These calculated values have been blurred a little, so none is exact

monoclinic HfO₂, pair made of a Ca-for-Hf substitution and H in an interstitial position by approximate HSE06 hybrid DFT (remark: the host may rearrange around Ca_Hf–H_i(+1)) => transition level above valence band (+1/-1) 0.84 eV
zircon-type ZrSiO₄, oxygen–silicon divacancy by approximate HSE06 hybrid DFT (remark: v_O–v_Si(+2) can rearrange into a lower defect; the host may rearrange around v_O–v_Si(+2); the host may rearrange around v_O–v_Si(+1); v_O–v_Si can rearrange into a lower defect) => transition level above valence band (+2/+1) 1.32 eV
sapphire (Al₂O₃), pair made of a Ge-for-Al substitution and a Ti-for-Al substitution by approximate HSE06 hybrid DFT (remark: some electrons of Ge_Al–Ti_Al(-3) may be the host's own) => transition level above valence band (-3/-4) 8.16 eV
β-SiC, pair made of a N-for-C substitution and the C vacancy by approximate HSE06 hybrid DFT => transition level above valence band (+2/+1) 1.45 eV
rutile TiO₂, pair made of a Nb-for-Ti substitution and H in an interstitial position by approximate HSE06 hybrid DFT (remark: sensitive to the host's soft mode) => transition level above valence band (+2/0) 2.85 eV
zinc-blende InP (F4̄3m), pair made of a Cd-for-In substitution and a Mg-for-In substitution by approximate HSE06 hybrid DFT (remark: the host may rearrange around Cd_In–Mg_In(0)) => transition level above valence band (0/-1) 0.64 eV
zinc-blende GaP, pair made of a Te-for-P substitution and H in an interstitial position by approximate HSE06 hybrid DFT (remark: Te_P–H_i(+2) is lower with its parts further apart) => transition level above valence band (+2/0) 0.29 eV
periclase (MgO), pair made of a F-for-O substitution and a Ti-for-Mg substitution by approximate HSE06 hybrid DFT => transition level above valence band (+1/0) 6.24 eV